# Machine-learning estimates (not first-principles results)

With ML-r2SCAN+rVV10, we obtain for C7H10N2O6 [P21, no. 4] a CBM effective mass of 7.8 mₑ. Calculations on Tl2Rh2SnS6 [P-31m, no. 162] with ML-r²SCAN yield a CBM effective mass of 0.55 mₑ. Calculations on CsLiZnSe2 [I-4m2, no. 119] with ML-r2SCAN+rVV10 yield a CBM effective mass of 0.241 mₑ. Calculations on Hf(HCl2)Cl3 [C2/c] with ML-r2SCAN+rVV10 yield a CBM effective mass of 4.0 mₑ. Calculations on Rb2SnSe2S [P-1, no. 2] with ML-r2SCAN+rVV10 yield a CBM effective mass of 0.46 mₑ. Calculations on Ca2MgO3 [Cmc21] with ML-r²SCAN yield a CBM effective mass of 0.47 mₑ. With ML-r2SCAN+U, we obtain for Mo4O11 [Pc] a CBM effective mass of 1.33 mₑ. With ML-r2SCAN+rVV10, we obtain for ICl2 [P-1, no. 2] a CBM effective mass of 1.57 mₑ. With ML-r²SCAN, we obtain for NaMg2Zn2As3 [R-3m, no. 166] a CBM effective mass of 0.162 mₑ. Calculations on KCoThS3 [P21/m, no. 11] with ML-r²SCAN yield a CBM effective mass of 2.36 mₑ. With ML-r2SCAN+rVV10, we obtain for LaAgSe2 [R-3m, no. 166] a CBM effective mass of 0.88 mₑ. With ML-r2SCAN+U+rVV10, we obtain for NpWCl6 [C2/c, no. 15] a CBM effective mass of 19.5 mₑ. With ML-r2SCAN+U, we obtain for GeO(SeO4) [C2/c, no. 15] a CBM effective mass of 0.45 mₑ. With ML-r²SCAN, we obtain for TaGa3Cu6As2S12 [C2/c, no. 15] a CBM effective mass of 1.42 mₑ. With ML-r²SCAN, we obtain for Sn8O3(B2O5)(BO3)2 [Aea2] a CBM effective mass of 0.96 mₑ. Calculations on Ba3AlScS6 [R-3c, no. 167] with ML-r2SCAN+rVV10 yield a CBM effective mass of 1.39 mₑ. Calculations on CsTl3Br4 [Pm-3m, no. 221] with ML-r2SCAN+rVV10 yield a CBM effective mass of 0.35 mₑ. With ML-r2SCAN+rVV10, we obtain for Zr3Fe2Se8 [C2/m, no. 12] a CBM effective mass of 0.75 mₑ. With ML-r2SCAN+U, we obtain for SrMnVPO6 [I4mm] a CBM effective mass of 6.7 mₑ. With ML-HSE, we obtain for Mg3IrN6 [R-3] a CBM effective mass of 1.99 mₑ. Calculations on TeSO4 [C2/c, no. 15] with ML-r²SCAN yield a CBM effective mass of 1.33 mₑ. Calculations on La2SiO4I2 [P-1, no. 2] with ML-r2SCAN+rVV10, without spin-orbit coupling, over all directions yield a CBM effective mass of 11.7 mₑ. Calculations on C14H9ClN4O2 [P21, no. 4] with ML-r2SCAN+rVV10 yield a CBM effective mass of 8.2 mₑ. With ML-r²SCAN, we obtain for Y6BeH2Se3O18 [P-1, no. 2] a CBM effective mass of 2.15 mₑ. Calculations on RbCoVCl6 [C2, no. 5] with ML-r2SCAN+U+rVV10 yield a CBM effective mass of 14.7 mₑ. With ML-r²SCAN, we obtain for Na3GeTe3 [P21/c, no. 14] a CBM effective mass of 0.76 mₑ. With ML-r²SCAN, we obtain for CuCd2GaS4 [Pmn21, no. 31] a CBM effective mass of 0.168 mₑ. With ML-r2SCAN+rVV10, we obtain for C7K4N2F2 [P-1, no. 2] a CBM effective mass of 3.6 mₑ. Calculations on C12H12Br2N2Zn [P-1, no. 2] with ML-r2SCAN+rVV10 yield a CBM effective mass of 6.8 mₑ. Calculations on AlP2O7 [P21, no. 4] with ML-r2SCAN+U yield a CBM effective mass of 9.3 mₑ. Calculations on MgV4O10 [Pmm2, no. 25] with ML-r2SCAN+U yield a CBM effective mass of 4.9 mₑ. With ML-r2SCAN+rVV10, we obtain for C11H8BrN3Se [P-1, no. 2] a CBM effective mass of 5.3 mₑ.